Machine-learning estimates, not calculations

fcc Cu(100) on cubic RbBr(100) by surrogate r²SCAN+rVV10 (remark: this method failed a lab check: work of separation) -> separation work 0.38 J/m^2
tetragonal TaRu(110) on tetragonal Nb₃Si₂(100) by surrogate r²SCAN+rVV10 -> separation work 4.62 J/m^2
cubic InP(110) on orthorhombic CaZrO₃(001) by surrogate r²SCAN+rVV10 -> separation work 1.19 J/m^2
tetragonal CuGaSe₂(110) on cubic VFeSb(110) by surrogate r²SCAN+rVV10 -> separation work 2.09 J/m^2
tetragonal CsAgO(100) on hexagonal MoSe₂(0001) by surrogate r²SCAN+rVV10 -> separation work 0.2 J/m^2
hexagonal TiB₂(0001) on hexagonal BaAg₅(0001) by surrogate r²SCAN+rVV10 -> separation work 3.29 J/m^2
P63/mmc BaAgP(10-10) on P213 FeSi(100) by surrogate r²SCAN+rVV10 -> separation work 1.57 J/m^2
ζ-Fe2N-type V₂C(010) on tetragonal GeO₂(100) by surrogate r²SCAN+rVV10 (remark: this method failed a lab check: work of separation) -> separation work 3.18 J/m^2
TiSi₂(010) (Cmcm) on antifluorite K₂S(110) by surrogate r²SCAN+rVV10 (remark: this method failed a lab check: work of separation) -> separation work 0.73 J/m^2
rutile-type IrO₂(101) on hexagonal Ti(101̄1) by surrogate r²SCAN+rVV10 -> separation work 6.87 J/m^2
face-centered cubic Th(110) on 4H-CdBr₂(0001) by surrogate r²SCAN+rVV10 (remark: this method failed a lab check: work of separation) -> separation work 1.35 J/m^2
Fm-3m YH2(111) on Fm-3m YSb(100) by surrogate r²SCAN+rVV10 -> separation work 1.27 J/m^2